Surrogate-model predictions

monoclinic HfO2, O_{i}-Hf_{i} pair
functional: estimated HSE06 hybrid DFT
pair binding energy (Hf_{i}^4+ + O_{i}^2- -> (Hf_{i}–O_{i})^2+, positive means attraction): 2.76 eV

beta-Ga2O3 in C2/m, Cr_{i}-S_{O} pair
functional: estimated HSE06 hybrid DFT
pair binding energy (Fermi energy at the conduction band edge, positive means attraction): 0.14 eV

4H-SiC, C_{i}-As_{C} pair
functional: ML-HSE06 hybrid DFT
pair binding energy (As_{C}^1+ + C_{i}^1- -> (As_{C}–C_{i})^0, positive means attraction): 0.58 eV

Si, V_{Si}-Ge_{Si} pair
functional: estimated HSE06 hybrid DFT
pair binding energy (Ge_{Si}^0 + V_{Si}^0 -> (Ge_{Si}–V_{Si})^0, positive means attraction): 0.43 eV

CdTe, I_{Te}-B_{Cd} pair
functional: surrogate HSE06 hybrid DFT
remark: shallow levels aren't counted
(0/2+) thermodynamic transition level below the conduction band edge: 0.15 eV

α-quartz SiO2, K_{Si}-Cd_{Si} pair
functional: ML-HSE06 hybrid DFT
pair binding energy (Cd_{Si}^1- + K_{Si}^0 -> (Cd_{Si}–K_{Si})^1-, positive means attraction): 2.41 eV

Ge, F_{i}-N_{Ge} pair
functional: ML-estimated HSE06 hybrid DFT
remark: shallow levels aren't counted
(2-/0) thermodynamic transition level above the valence band edge: 0.75 eV

AlN, Co_{i}-Sn_{Al} pair
functional: ML-predicted HSE06 hybrid DFT
pair binding energy (Fermi energy at mid-gap, positive means attraction): -0.58 eV

orthorhombic Si2N2O, migration of the Sn interstitial, 2+ charge state
functional: ML-HSE06 hybrid DFT
migration barrier: 0.93 eV

monoclinic ZrO2, Te_{O}-Se_{O} pair
functional: ML-estimated HSE06 hybrid DFT
pair binding energy (Se_{O}^0 + Te_{O}^2- -> (Se_{O}–Te_{O})^2-, positive means attraction): 0.78 eV

c-BN, Co_{i}-Ca_{B} pair
functional: ML-HSE06 hybrid DFT
pair binding energy (Ca_{B}^0 + Co_{i}^2+ -> (Ca_{B}–Co_{i})^2+, positive means attraction): 1.41 eV

cubic In2O3, C_{In}-Al_{In} pair
functional: ML-HSE06 hybrid DFT
pair binding energy (Al_{In}^1+ + C_{In}^2+ -> (Al_{In}–C_{In})^3+, positive means attraction): 0.47 eV

GaN, migration of the Sn interstitial, neutral charge state
functional: ML-predicted r2SCAN meta-GGA
migration barrier: 1.48 eV

fluorite CaF2, V_{F}-Li_{Ca} pair
functional: ML-HSE06 hybrid DFT
remark: shallow levels aren't counted
(0/1+) thermodynamic transition level below the conduction band edge: 8.53 eV

cubic Y2O3, Co_{i}-Si_{Y} pair
functional: ML-predicted HSE06 hybrid DFT
pair binding energy (Si_{Y}^1+ + Co_{i}^0 -> (Si_{Y}–Co_{i})^1+, positive means attraction): 0.93 eV

2H-MoS2 in P63/mmc, Be on Mo's site next to N on S's site
functional: ML-HSE06 hybrid DFT
pair binding energy (Be_{Mo}^1- + N_{S}^0 -> (Be_{Mo}–N_{S})^1-, positive means attraction): 0.47 eV

Al2O3 in R-3c, W migration by the vacancy mechanism, corundum, on Al's site, paired with a vacancy of Al, charge -2
functional: estimated r2SCAN meta-GGA
migration barrier: 2.91 eV

InP, Sb_{In}-Cd_{In} pair
functional: estimated HSE06 hybrid DFT
pair binding energy (Cd_{In}^1- + Sb_{In}^2+ -> (Cd_{In}–Sb_{In})^1+, positive means attraction): 0.61 eV

GaP, S_{P}-F_{P} pair
functional: ML-predicted HSE06 hybrid DFT
pair binding energy (F_{P}^2+ + S_{P}^1+ -> (F_{P}–S_{P})^3+, positive means attraction): -0.49 eV

cubic BAs in F-43m, Si_{As}-Na_{B} pair
functional: ML-predicted HSE06 hybrid DFT
pair binding energy (Na_{B}^0 + Si_{As}^1- -> (Na_{B}–Si_{As})^1-, positive means attraction): 0.48 eV

hexagonal GeO2, F_{i}-Cl_{i} pair
functional: surrogate HSE06 hybrid DFT
pair binding energy (Fermi level at the host's own trapped hole's level, positive means attraction): -0.03 eV

hexagonal La2O3, Cl_{O}-As_{O} pair
functional: ML-predicted HSE06 hybrid DFT
pair binding energy (As_{O}^7+ + Cl_{O}^1+ -> (As_{O}–Cl_{O})^8+, positive means attraction): -0.25 eV

zinc-blende GaAs in F-43m, Hf on Ga's site next to Mg on Ga's site
functional: ML-HSE06 hybrid DFT
pair binding energy (Hf_{Ga}^1+ + Mg_{Ga}^1- -> (Hf_{Ga}–Mg_{Ga})^0, positive means attraction): 0.31 eV

rutile TiO2 in P4_2/mnm, Ni_{i}-Mg_{Ti} pair
functional: ML-estimated HSE06 hybrid DFT
pair binding energy (neutral defects, positive means attraction): 4.23 eV

2H-WSe2 in P6_3/mmc, V_{W}-Ni_{W} pair
functional: ML-HSE06 hybrid DFT
pair binding energy (Fermi energy at mid-gap, positive means attraction): 0.6 eV

ZnO, migration of the Mn interstitial, neutral charge state
functional: ML-predicted r2SCAN meta-GGA
migration barrier: 0.59 eV

ZnTe, migration of the Fe interstitial, 2+ charge state
functional: ML-HSE06 hybrid DFT
migration barrier: 0.69 eV

β-Si3N4, Li_{Si}-Ga_{N} pair
functional: ML-estimated HSE06 hybrid DFT
remark: shallow levels aren't counted
(3+/4+) thermodynamic transition level above the valence band edge: 0.35 eV

wurtzite BeO, K_{i}-As_{O} pair
functional: surrogate HSE06 hybrid DFT
remark: shallow levels aren't counted
(1+/2+) thermodynamic transition level above the valence band edge: 2.02 eV

rhombohedral AlLaO3 in R-3c, Mg_{Al}-Ge_{La} pair
functional: surrogate HSE06 hybrid DFT
pair binding energy (Fermi energy at the valence band edge, positive means attraction): 0.63 eV